Calculated results with some random noise added

monoclinic HfO$_{2}$ in P2$_{1}$/c, sulfur-on-oxygen substitution
functional: approximate HSE06
remark: the host may rearrange around S_O(+6); S_O(+6) may not be converged
(4+/6+) defect level above the top of the valence band: 0.52 eV

HfZrO4 in Pc, Ta on Hf's site next to a vacancy of O, an ordered alloy
functional: approximate HSE06
(-/0) defect level above the top of the valence band: 5.11 eV

monoclinic O$_{2}$Zr in P2$_{1}$/c, interstitial hydrogen atom next to an oxygen interstitial
functional: approximate HSE06
(3-/-) defect level above the top of the valence band: 4.75 eV

wurtzite GaN, manganese-on-gallium substitution next to a nitrogen interstitial
functional: approximate HSE06
pairing energy (energy released on pairing) for Mn$_{Ga}^{+}$ + N$_{i}^{+}$ -> (Mn$_{Ga}$–N$_{i}$)$^{2+}$: -0.05 eV

β-Ga$_{2}$O$_{3}$, beryllium-on-gallium substitution next to a tin-on-gallium substitution
functional: approximate HSE06
pairing energy (energy released on pairing) for Be$_{Ga}^{-}$ + Sn$_{Ga}^{+}$ -> (Be$_{Ga}$–Sn$_{Ga}$)$^{0}$: 0.04 eV

alpha-quartz O$_{2}$Si in P3$_{2}$21, arsenic-on-silicon substitution next to a boron-on-silicon substitution
functional: approximate HSE06
pairing energy (energy released on pairing) for As$_{Si}^{+}$ + B$_{Si}^{-}$ -> (As$_{Si}$–B$_{Si}$)$^{0}$: 1.5 eV

monoclinic GaInO$_{4}$Zn in P2/m, lithium-on-zinc substitution next to a tin-on-gallium substitution, chemically ordered alloy
functional: approximate HSE06
pairing energy (energy released on pairing) for Fermi level at the conduction band minimum: 0.48 eV

zinc blende BN in F$\bar{4}$3m, migration of the Sc$_{B}$–V$_{B}$ pair, -3 charge state
functional: approximate HSE06
migration barrier in all three dimensions: 4.2 eV

4H-SiC in P63mc, B on Si's site next to interstitial O
functional: approximate HSE06
remark: B_Si–O_i can rearrange into a lower defect
(-/0) defect level above the top of the valence band: 1.11 eV

Al2O3 in R-3c, Ga migration by the interstitial mechanism, corundum, charge +1
functional: approximate r2SCAN
migration barrier in all three dimensions: 1.82 eV

zinc blende InP in F$\bar{4}$3m, oxygen-on-phosphorus substitution next to a silicon-on-indium substitution
functional: approximate HSE06
pairing energy (energy released on pairing) for neutral pair from neutral constituents: 1.63 eV

GeO2 in P3121, S migration by the vacancy mechanism, α-quartz, on O's site, paired with a vacancy of O, charge 0
functional: approximate HSE06
remark: The program warned of excitonic_instability at the lowest form or on the highest hop, so an electronic state may not be the lowest; At the highest saddle the closed shell isn't the lowest electronic state
ΔE$_{m}$ ([0 0 1] direction): 3.96 eV

diamond cubic Si in Fd$\bar{3}$m, aluminum substitutional next to an interstitial hydrogen atom
functional: approximate HSE06
pairing energy (energy released on pairing) for Al$_{Si}^{-}$ + H$_{i}^{+}$ -> (Al$_{Si}$–H$_{i}$)$^{0}$: 1.43 eV

C in Fd-3m, Ge on C's site next to a vacancy of C
functional: approximate HSE06
pairing energy (energy released on pairing) for Fermi level at the valence band maximum: 5.12 eV

zinc-blende GaAs in F-43m, Be on Ga's site next to interstitial Li
functional: approximate HSE06
pairing energy (energy released on pairing) for Fermi level in the middle of the gap: 0.73 eV

zinc blende GaP in F$\bar{4}$3m, tellurium-on-phosphorus substitution
functional: approximate HSE06
remark: the host may rearrange around Te_P(-1); at or just beyond a band edge in HSE06
(-/+) defect level above the top of the valence band: 2.36 eV